Estimates, from a fitted model

ML-estimated atomic volume [Å^3]
WS₂C₃Br₇O (#7): 26.7
CsLi₃Sc₂Se₅: 23.8
CdI: 33.8
Lu₀.₆₃Sc₀.₃₇FeO₃: 11.09
Rb₄BaRe₂I₁₄: 42.0
RbYO₂: 16.95
Y₂CuTe₂Se₂O₁₄: 13.76
Nd₃MnAlSe₇: 24.5
EuSi₂W₂: 18.20
CeAgS₂ (#14): 22.4
HgAs₁.₈₈Sb₀.₁₂O₆: 11.59
Ru₇H₁₃NSe₈: 13.53
K₄MgCl₆ (#167): 27.4
Ca₂ZrSnSi₂O₁₀: 12.45
C₉F₂H₂N₂Se₂: 13.08
Cu₂CdSiTe₄: 27.4
Pr₂Zn₃Cu₉P₇: 15.38
CdC₅NH₃Br₂Cl₂: 17.32
Cs₂PbF₆: 20.4
Nb₄Cu₃AgO₁₂ (#204): 11.29
Sr₃Nb₂TiO₉: 12.57
Na₅ZnS: 27.9
Ag4ClH13OSi11: 15.09
Eu₂SnB₃: 17.34
CaTl2Ga: 25.0
WTe₂H₂₆C₄N₂S₁₄: 14.23
RbReTeO₃: 21.8
NdIO₄: 15.28
FeH₄C₆SeN₃O₄: 13.51
CuHgO₂: 13.20
InCdO₃: 13.24
CoHg₅O₆: 15.33